Machine-learning estimates, not calculations

ML-estimated r2SCAN+rVV10 predicts that CrB-type tantalum monoboride (001) with a rhombohedral nickel subsulfide (21-31) overlayer has a separation work of 2.72 J/m2.

ML-estimated r2SCAN+rVV10 gives Cmcm ZrSi(001) on P6/mmm SrAg5(11-21) a separation work of 2.03 J/m2.

ML-estimated r2SCAN+rVV10 gives I4/mcm TlInSe2(110) on R-3m RbTbSe2(10-11) a separation work of 0.38 J/m2.

ML-estimated r2SCAN+rVV10 gives fluorite-type nickel disilicide (111) with a B2 TiRe(111) overlayer a separation work of 4.57 J/m2.

ML-estimated r2SCAN+rVV10 gives Pm-3m TbMg(100) on Pnma MoO3(100) (remark: this method failed a lab check: work of separation) a separation work of 5.35 J/m2.

ML-estimated r2SCAN+rVV10 gives tetragonal Nb5Te4(110) with a cubic LaPd3(100) overlayer a separation work of 1.84 J/m2.

ML-estimated r2SCAN+rVV10 gives rhombohedral aluminum carbide (0001) with a pyrite-type palladium diarsenide (111) overlayer (remark: this method failed a lab check: work of separation) a separation work of 1.36 J/m2.

ML-estimated r2SCAN+rVV10 gives pyrite-type copper disulfide (100) with a fcc rhodium(100) overlayer a separation work of 2.85 J/m2.

ML-estimated r2SCAN+rVV10 predicts that rock-salt potassium hydride (100) with a tetragonal SrNb4O6(001) overlayer (remark: this method failed a lab check: work of separation) has a separation work of 1.65 J/m2.

ML-estimated r2SCAN+rVV10 gives spinel magnesium scandium sulfide (110) with a L12 VRh3(110) overlayer (remark: this method failed a lab check: work of separation) a separation work of 2.31 J/m2.

ML-estimated r2SCAN+rVV10 predicts that I41/amd Mo2N(100) on I-43d Y2C3(100) has a separation work of 2.35 J/m2.

ML-estimated r2SCAN+rVV10 predicts that cubic Pd13Te3(100) with a cubic LaPd3(100) overlayer has a separation work of 3 J/m2.

ML-estimated r2SCAN+rVV10 gives P42/mnm RuO2(101) on Fm-3m HfC(100) a separation work of 2 J/m2.

ML-estimated r2SCAN+rVV10 predicts that cubic TbNiSb(100) with a hexagonal Ta2AlC(0001) overlayer (remark: this method failed a lab check: work of separation) has a separation work of 3.22 J/m2.

ML-estimated r2SCAN+rVV10 predicts that hexagonal beryllium oxide (11-20) with a hexagonal tungsten carbide (10-10) overlayer (remark: this method failed a lab check: work of separation) has a separation work of 0.35 J/m2.

ML-estimated r2SCAN+rVV10 predicts that Pm-3m MgAu(110) on Fd-3m PrPt2(110) has a separation work of 2.46 J/m2.

ML-estimated r2SCAN+rVV10 gives hexagonal titanium(0001) with a γ′-Cu3Al(100) overlayer a separation work of 3.95 J/m2.

ML-estimated r2SCAN+rVV10 predicts that Fm-3m LaS(100) on Fm-3m Ag(110) has a separation work of 1.43 J/m2.

ML-estimated r2SCAN+rVV10 gives α-SnWO4(010) with a tetragonal SrCu2O2(100) overlayer a separation work of 0.96 J/m2.

ML-estimated r2SCAN+rVV10 gives P6/mmm YB2(10-11) on Pm-3m NdHg(111) a separation work of 2.2 J/m2.

ML-estimated r2SCAN+rVV10 gives enargite-type copper selenophosphate (010) with a tetragonal Cr5B3(112) overlayer (remark: this method failed a lab check: work of separation) a separation work of 3.04 J/m2.

ML-estimated r2SCAN+rVV10 predicts that cubic strontium oxide (100) with a tetragonal zirconium silicon selenide (001) overlayer (remark: this method failed a lab check: work of separation) has a separation work of 0.58 J/m2.

ML-estimated r2SCAN+rVV10 predicts that cubic lutetium titanate (100) with a rutile ruthenium dioxide (110) overlayer (remark: this method failed a lab check: work of separation) has a separation work of 1.22 J/m2.

ML-estimated r2SCAN+rVV10 gives tetragonal Mn2Au(001) with a CrB-type tantalum monoboride (111) overlayer a separation work of 3.93 J/m2.